A fitted model's guesses for possibly hypothetical materials (not first-principles results).

[ML-HSE06 with spin–orbit coupling] Zn0.625Cd0.375S0.9375Te0.0625/GaAs interface, coherently strained to (110)-oriented GaAs (remark: this method failed a lab check): CBO (GaAs − Zn0.625Cd0.375S0.9375Te0.0625) = 0.2 eV